Machine-learning estimates, not calculations

Within ML-estimated r²SCAN+rVV10, P4/nmm BaZrN2(001) on R-3m Ba2NF(01-12) is found to have a work per unit area to separate the interface into two free surfaces of 0.51 J m-2. Within ML-estimated r²SCAN+rVV10, Im-3m Li(110) on P4/mbm V3B2(100) is found to have a work per unit area to separate the interface into two free surfaces of 2.45 J m-2. Pnma Co2Si(001) on P21/m ZrTe3(001) was studied in ML-estimated r²SCAN+rVV10, where its work per unit area to separate the interface into two free surfaces equals 1.37 J m-2. Within ML-estimated r²SCAN+rVV10, bct In(101) on monoclinic Ca<sub>3</sub>V<sub>2</sub>O<sub>8</sub>(11-2) (remark: this method failed a lab check: work of separation) is found to have a work per unit area to separate the interface into two free surfaces of 0.51 J m-2. Within ML-estimated r²SCAN+rVV10, Fm-3m DyH2(110) on Pmmn TaNi3(010) is found to have a work per unit area to separate the interface into two free surfaces of 2.96 J m-2. orthorhombic MgGeN<sub>2</sub>(010) on B1 MgO(100) was studied in ML-estimated r²SCAN+rVV10, where its work per unit area to separate the interface into two free surfaces equals 0.87 J m-2. Within ML-estimated r²SCAN+rVV10, Pm-3m VTc(100) on Fm-3m ScS(100) is found to have a work per unit area to separate the interface into two free surfaces of 2.55 J m-2. hexagonal YB<sub>2</sub>(10-10) on orthorhombic Si<sub>2</sub>N<sub>2</sub>O(010) was studied in ML-estimated r²SCAN+rVV10 (remark: this method failed a lab check: work of separation), where its work per unit area to separate the interface into two free surfaces equals 2.93 J m-2.